{"formula": "Co4IrSnZn2", "sg": "P-6m2", "xc": "ML-r2SCAN+rVV10", "λ_dip (reflectance) [nm]": 468}
{"formula": "La₂C₂Ge", "sg": "C2/c", "xc": "ML-r2SCAN meta-GGA", "λ_dip (reflectance) [nm]": 462}
{"formula": "Zr₃PdGa₂", "sg": "P4mm", "xc": "ML-r2SCAN meta-GGA", "λ_dip (reflectance) [nm]": 452}
{"formula": "Sr₂MgPd₄Ge₃", "sg": "P4̄m2", "xc": "ML-r2SCAN meta-GGA", "λ_dip (reflectance) [nm]": 416}
{"formula": "Ra₈AuGa₂", "sg": "C2/m", "xc": "ML-r2SCAN meta-GGA", "λ_dip (reflectance) [nm]": 550}
{"formula": "MgTiCdIr", "sg": "F4̄3m", "xc": "ML-r2SCAN meta-GGA", "λ_dip (reflectance) [nm]": 454}
{"formula": "Ga₂IrZnC", "sg": "P4/mmm", "xc": "ML-r2SCAN meta-GGA", "λ_dip (reflectance) [nm]": 505}
{"formula": "VMnIrAl", "sg": "F-43m", "xc": "ML-r2SCAN meta-GGA", "λ_dip (reflectance) [nm]": 443}
{"formula": "BaGa4Ir", "sg": "P-3", "xc": "ML-r2SCAN meta-GGA", "λ_dip (reflectance) [nm]": 449}
{"formula": "Sc3MgCo8", "sg": "P3m1", "xc": "ML-r2SCAN meta-GGA", "λ_dip (reflectance) [nm]": 475}
{"formula": "LuTi5Nb10Al2Ge6", "sg": "Amm2", "xc": "ML-r2SCAN meta-GGA", "λ_dip (reflectance) [nm]": 458}
{"formula": "Sc₈Pu₃NS₃", "sg": "I4/m", "xc": "ML-r2SCAN meta-GGA", "λ_dip (reflectance) [nm]": 466}
{"formula": "LaAu₂GaAl₄", "sg": "P4/nmm", "xc": "ML-r2SCAN meta-GGA", "λ_dip (reflectance) [nm]": 624}
{"formula": "Ti2Ga3B4", "sg": "C2/m", "xc": "ML-r2SCAN meta-GGA", "λ_dip (reflectance) [nm]": 507}
{"formula": "Ba₄LaAl₅Sn", "sg": "P6̄m2", "xc": "ML-r2SCAN meta-GGA", "λ_dip (reflectance) [nm]": 492}
{"formula": "Sc₆Sb₂SSe₃", "sg": "C2/m", "xc": "ML-r2SCAN meta-GGA", "λ_dip (reflectance) [nm]": 598}
{"formula": "CaAu2Ga", "sg": "P63/mmc", "xc": "ML-r2SCAN meta-GGA", "λ_dip (reflectance) [nm]": 431}
{"formula": "La₂PtZn₁₆", "sg": "R3m", "xc": "ML-r2SCAN meta-GGA", "λ_dip (reflectance) [nm]": 614}
{"formula": "CaHf", "sg": "Pm-3m", "xc": "ML-r2SCAN meta-GGA", "λ_dip (reflectance) [nm]": 505}
{"formula": "Mg₅Ge₄Bi", "sg": "P4/mmm", "xc": "ML-r2SCAN meta-GGA", "λ_dip (reflectance) [nm]": 477}
{"formula": "YRh₄Zn₃", "sg": "P4/mmm", "xc": "ML-r2SCAN meta-GGA", "λ_dip (reflectance) [nm]": 604}
{"formula": "RuAl6Ge2", "sg": "P-62m", "xc": "ML-r2SCAN meta-GGA", "λ_dip (reflectance) [nm]": 554}
{"formula": "ErNi₂Ga₃", "sg": "P6/mmm", "xc": "ML-r2SCAN meta-GGA", "λ_dip (reflectance) [nm]": 527}
{"formula": "BaWSn", "sg": "P4/nmm", "xc": "ML-r2SCAN meta-GGA", "λ_dip (reflectance) [nm]": 504}